Machine-learning estimates, not calculations

With ML-estimated r2SCAN+rVV10, we obtain for a film of Cu(111) on rock salt-type LiF(001) (remark: this method failed a lab check: a work of adhesion's change between two substrates) a work of separation of 0.36 J/m². With ML-estimated r2SCAN+rVV10, we obtain for an orthorhombic Sr₃GeO(001)/cubic GaAs(110) stack a work of separation of 1.06 J/m². Calculations on a cubic antiperovskite K₃OI(110)/orthorhombic PbO(100) stack with ML-estimated r2SCAN+rVV10 yield a work of separation of 0.25 J/m². With ML-estimated r2SCAN+rVV10, we obtain for a trigonal BaMg₂As₂(0001)/cubic CsPbCl₃(100) stack a work of separation of 0.74 J/m². Calculations on R-3m Ti8C5(01-12) on I4/mmm SrGa4(112) with ML-estimated r2SCAN+rVV10 yield a work of separation of 2.44 J/m². With ML-estimated r2SCAN+rVV10, we obtain for a hexagonal LaGa₂(0001)/B3 AlSb(111)A stack (remark: this method failed a lab check: work of separation) a work of separation of 2.19 J/m². With ML-estimated r2SCAN+rVV10, we obtain for a cubic MgPd(100)/orthorhombic Zr₃AlN(021) stack a work of separation of 4.07 J/m². With ML-estimated r2SCAN+rVV10, we obtain for a cubic Ag₂MoO₄(111)/hexagonal MoS₂(0001) stack a work of separation of 0.49 J/m². With ML-estimated r2SCAN+rVV10, we obtain for a fcc Cu(100)/hexagonal Ti₂InN(10-10) stack a work of separation of 1.88 J/m². Calculations on R-3m ScAlCO(01-12) on Pmc21 AlGaN2(010) [wurtzite (10-10)] with ML-estimated r2SCAN+rVV10 yield a work of separation of 1.61 J/m². Calculations on a cubic La(100)/orthorhombic GeAsSe(001) stack with ML-estimated r2SCAN+rVV10 (remark: this method failed a lab check: work of separation) yield a work of separation of 2.6 J/m². With ML-estimated r2SCAN+rVV10, we obtain for I41/amd YSi2(103) on Fm-3m Rh(111) a work of separation of 4 J/m². Calculations on Pm-3m TiIr3(110) on R-3 Y6WO12(10-11) with ML-estimated r2SCAN+rVV10 (remark: this method failed a lab check: work of separation) yield a work of separation of 2.05 J/m². Calculations on an orthorhombic SrSi₆N₈(100)/trirutile ZnSb₂O₆(100) stack with ML-estimated r2SCAN+rVV10 yield a work of separation of 3.86 J/m². With ML-estimated r2SCAN+rVV10, we obtain for a film of In(101) on SiC(110) (zinc blende type) (remark: this method failed its lab check) a work of separation of 1.93 J/m². Calculations on Pd(001) on N-ended TaN(11−21) (ε-TaN structure) with ML-estimated r2SCAN+rVV10 (remark: this method has passed no lab check, and failed one on pairs that react) yield a work of separation of 3.31 J/m². With ML-estimated r2SCAN+rVV10, we obtain for an α-GaF₃(01-12)/tetragonal MnO₂(100) stack a work of separation of 1.15 J/m². With ML-estimated r2SCAN+rVV10, we obtain for a FeB-type TiB(001)/hexagonal HfB₂(10-11) stack a work of separation of 3.97 J/m². Calculations on a cubic LaMg(110)/ReO3-type ScF₃(110) stack with ML-estimated r2SCAN+rVV10 (remark: this method failed a lab check: work of separation) yield a work of separation of 1.2 J/m². With ML-estimated r2SCAN+rVV10, we obtain for P-3m1 La2O2Se(0001) on R-3m MgCN2(01-12) a work of separation of 0.65 J/m². Calculations on an orthorhombic NiGe(101)/tetragonal TiGa₃(112) stack with ML-estimated r2SCAN+rVV10 yield a work of separation of 2.69 J/m². With ML-estimated r2SCAN+rVV10, we obtain for a film of Sn(100) on C(0001) (graphite type) (remark: this method failed its lab check) a work of separation of 0.31 J/m². Calculations on R-3m B6P(01-12) on Pbcm TlF(001) with ML-estimated r2SCAN+rVV10 yield a work of separation of 2.05 J/m². Calculations on a hexagonal Ta₅N₆(0001)/cubic HfRu(111) stack with ML-estimated r2SCAN+rVV10 yield a work of separation of 3.57 J/m².